Estimated by a model fitted to DFT

estimated HSE06 run on wurtzite GaN, interstitial H next to interstitial K finished: reaction energy gain for H_i(+1) + K_i(+1) → H_i–K_i(+2) = -0.13 eV
ML-r2SCAN run on CaF2 (space group Fm-3m), Ge hopping via vacancies, fluorite-type, on Ca's site, paired with a vacancy of Ca, charge 0 finished: hopping barrier for long-range diffusion = 1.94 eV
ML-HSE06 run on hexagonal La2O3, C_O-Sn_La pair finished: stabilization energy of the pair in C_O(-1) + Sn_La(+1) → C_O–Sn_La(0) = 1.57 eV
ML-HSE06 run on β-Si3N4 (space group P63/m), Nb on Si's site next to a vacancy of Si (remark: shallow levels aren't counted) finished: transition level above valence band (+1/0) = 0.29 eV
ML-HSE06 run on monoclinic HfO2, Mn on Hf's site next to Sr on Hf's site finished: complex binding energy, Mn_Hf(+1) + Sr_Hf(+1) → Mn_Hf–Sr_Hf(+2) = 0.56 eV
ML-predicted HSE06 run on rutile SnO2, 1NN complex of the As-on-O substitution with Mg on the Sn sublattice finished: binding energy (positive if they attract) (As_O(+3) + Mg_Sn(0) → As_O–Mg_Sn(+3)) = 5 eV
ML-predicted HSE06 run on 4H-SiC (space group P63mc), complex of substitutional Pd on the C sublattice and interstitial Fe finished: complex binding energy, Pd_C(+1) + Fe_i(+1) → Pd_C–Fe_i(+2) = 0.64 eV
ML-estimated r2SCAN run on CoSi2, Cr substituting Si and migrating via a Si vacancy, fluorite-type finished: migration energy = 1.8 eV
ML-estimated HSE06 run on alpha-Al2O3 (space group R-3c), single Se atom replacing O directly beside one C atom in place of a host Al atom (remark: shallow levels aren't counted) finished: transition level above valence band (-4/-5) = 7.36 eV
estimated HSE06 run on crystalline InGaZnO4, with Ga and Zn ordered in rows, O interstitial beside Ti substituting for Ga (remark: shallow levels aren't counted) finished: transition level above valence band (+1/-1) = 2.19 eV
ML-HSE06 run on TiO2 (space group I41/amd), -6 state of Zn_Ti with a neighbouring V_Ti, anatase finished: kinetic barrier to long-range diffusion = 2.11 eV
surrogate HSE06 run on diamond, V_C-N_i pair (remark: shallow levels aren't counted) finished: transition level for 0/-1 relative to the VBM = 2.64 eV
surrogate HSE06 run on diamond cubic Si (space group Fd-3m), interstitial Li next to interstitial Mn finished: equilibrium binding energy at the valence band's top = -0.45 eV
ML-predicted HSE06 run on monoclinic Ga2O3, substitutional Cu on the Ga site immediately neighbouring the Zn-on-Ga substitution finished: complex binding energy for total charge -3 = -0.69 eV
ML-predicted HSE06 run on Ge-I, complex of a K atom occupying a Ge site and an O_i interstitial (remark: shallow levels aren't counted) finished: 0/-1 level, VBM-referenced = 0.34 eV
surrogate HSE06 run on h-BN (space group P63/mmc), Nb at a site normally held by B with P occupying one N site as its nearest neighbour (remark: shallow levels aren't counted) finished: energy of the +2/+1 transition above the valence band top = 1.81 eV
ML-estimated r2SCAN run on ZrO2 (space group P42/nmc), interstitial aluminum diffusion, tetragonal, charge +3 finished: hopping barrier for long-range diffusion = 2.09 eV
ML-predicted r2SCAN run on GaP, substitutional Sb on the Ga sublattice diffusing with a Ga vacancy with charge -1, zinc-blende finished: migration barrier = 2.36 eV
ML-estimated HSE06 run on Hf0.5Zr0.5O2 in hafnia's polar orthorhombic form, with Hf and Zr in alternate (001) planes, 1NN complex of the Fe_i defect with the Hf vacancy finished: binding energy of the neutral pair = 7.25 eV
estimated HSE06 run on 2H-MoS2 (space group P63/mmc), Br on the S site next to Re in place of one Mo atom finished: equilibrium binding energy at mid-gap = -0.33 eV
ML-predicted HSE06 run on α-quartz SiO2 (space group P3221), one N atom in place of a host O atom in the first coordination shell of a single Si vacancy (remark: shallow levels aren't counted) finished: position of the +1/0 level above the VBM = 2.85 eV
ML-predicted HSE06 run on zinc-blende GaAs, complex of Se on the As sublattice and substitutional Ti on the Ga site at nearest-neighbour separation finished: binding energy (attraction positive) for Se_As(+1) + Ti_Ga(0) + e⁻ → Se_As–Ti_Ga(0) = 0.18 eV
ML-HSE06 run on zinc-blende InP (space group F-43m), vacancy of P next to interstitial Mn finished: binding energy of the pair in charge state +1 = 1.33 eV
ML-estimated HSE06 run on rhombohedral LaAlO3 (space group R-3c), substitutional Ge on the La sublattice next to a H_i interstitial finished: binding energy (positive if they attract) (Ge_La(+1) + H_i(+1) → Ge_La–H_i(+2)) = 0.77 eV
estimated HSE06 run on C-type Y2O3, interstitial Co next to interstitial Ni (remark: shallow levels aren't counted) finished: transition level above valence band (-1/-2) = 5.57 eV
ML-predicted HSE06 run on wurtzite AlN, nearest-neighbor pair of Ti on the Al site and an Ag atom occupying an Al site finished: complex binding energy, Ag_Al(0) + Ti_Al(+1) → Ag_Al–Ti_Al(+1) = 0.3 eV
ML-predicted r2SCAN run on bcc Ta, Sb on Ta moving with a neighbouring V_Ta finished: energy barrier for diffusion (excluding formation) = 1.03 eV
ML-predicted HSE06 run on litharge-type SnO, complex of yttrium substituting for tin and a C_i interstitial (remark: shallow levels aren't counted) finished: +3/+1 ionization level above the VBM = 0.17 eV
ML-estimated HSE06 run on bixbyite In2O3, 1NN complex of the O monovacancy with Te on the O sublattice (remark: shallow levels aren't counted) finished: thermodynamic charge transition level (+6/+4) from the valence band = 0.24 eV
ML-predicted HSE06 run on hafnon, HfSiO4, Be at a Si site paired with Na on the Hf site finished: association energy for Be_Si(0) + Na_Hf(0) → Be_Si–Na_Hf(0) = 1.35 eV
ML-predicted r2SCAN run on bixbyite Sc2O3, F_int, q = -1 finished: rate-limiting migration barrier = 1.44 eV
ML-estimated HSE06 run on zinc-blende AlAs, B replacing an Al atom next to interstitial Al finished: defect-pair binding energy for B_Al(0) + Al_i(+1) + e⁻ → B_Al–Al_i(0) = 0.79 eV